A (213)-oriented surface of tetragonal lanthanum calcium telluride (La₄Ca₂Te) in #139 was studied in ML-r2SCAN+rVV10, where its surface energy σ equals 0.78 J m⁻².